A fitted model's guesses for materials that may not exist (not calculations).

B22C7 (P1), (100) surface by ML-r2SCAN -> valence band maximum below the vacuum level 5.27 eV
Li6Cu4Be5Sn4SiS20 (I-4), (100) surface by ML-r2SCAN -> valence band maximum below the vacuum level 5.46 eV